Estimates, from a fitted model

-- ML-estimated elastic constant C11 of HfSb is 179 GPa